DyTiGe (dysprosium titanium germanide) (space group No. 129)
functional: ML-r2SCAN
ε2^inter(3 eV): 13.2

Bi-Rh-Au-Ga compound Bi2RhAuGa (space group No. 129)
functional: ML-r2SCAN
ε2^inter(3 eV): 14.0

Sr3VIr7Ru2 (space group F-43m)
functional: ML-r2SCAN
ε2^inter(3 eV): 14.2

LaYRh2Ge4 (lanthanum yttrium rhodium germanide) (space group No. 71)
functional: ML-r2SCAN
ε2^inter(3 eV): 13.3

SrB6 (space group Im-3m)
functional: ML-r2SCAN
ε2^inter(3 eV): 5.07

V-W-Cr compound VW2Cr (space group No. 163)
functional: ML-r2SCAN
ε2^inter(3 eV): 23.8

LaAgSi2 (lanthanum silver silicide) (space group No. 63)
functional: ML-r2SCAN
ε2^inter(3 eV): 14.1

Y-Au-Al compound Y6Au2Al (space group No. 71)
functional: ML-r2SCAN
ε2^inter(3 eV): 7.9

Zr2W3Te (zirconium tungsten telluride) (space group No. 123)
functional: ML-r2SCAN
ε2^inter(3 eV): 19.9

Y-Cu-Ga compound Y3Cu3Ga8 (space group No. 12)
functional: ML-r2SCAN
ε2^inter(3 eV): 17.8

Ca-Ni-Pd-Au compound Ca3Ni5PdAu2 (space group No. 12)
functional: ML-r2SCAN
ε2^inter(3 eV): 10.0

Ta3Ge2Si4 (space group No. 12)
functional: ML-r2SCAN
ε2^inter(3 eV): 22.6

LaGaAs2Ir3SeN2 (space group No. 115)
functional: ML-r2SCAN
ε2^inter(3 eV): 12.3

Mo4SrAlC2 (molybdenum strontium aluminum carbide) (space group No. 187)
functional: ML-r2SCAN
ε2^inter(3 eV): 13.9

MnVC2 (space group P63/mmc)
functional: ML-r2SCAN
ε2^inter(3 eV): 15.7

Ag-In-Sn compound AgInSn (space group No. 46)
functional: ML-r2SCAN
ε2^inter(3 eV): 8.0

Pr-Zn-In-Pt compound Pr2ZnInPt8 (space group No. 1)
functional: ML-r2SCAN
ε2^inter(3 eV): 14.3

Mn-Cu-Ag-Ru compound Mn2Cu8Ag16Ru (space group No. 164)
functional: ML-r2SCAN
ε2^inter(3 eV): 6.47

RuSc5Mg2Y9La36 (space group No. 87)
functional: ML-r2SCAN
ε2^inter(3 eV): 8.9

SrRh2La (space group R-3m)
functional: ML-r2SCAN+rVV10
ε2^inter(3 eV): 13.3

Ba3Cr3ScTe8 (barium chromium scandium telluride) (space group No. 166)
functional: ML-r2SCAN+rVV10
ε2^inter(3 eV): 8.5

Ti-Ni-Sn compound TiNi9Sn2 (space group No. 123)
functional: ML-r2SCAN
ε2^inter(3 eV): 12.8

La-Au-Al compound LaAuAl11 (space group No. 12)
functional: ML-r2SCAN
ε2^inter(3 eV): 13.1

Ti-Nb-Ir compound TiNb5Ir2 (space group No. 115)
functional: ML-r2SCAN
ε2^inter(3 eV): 18.0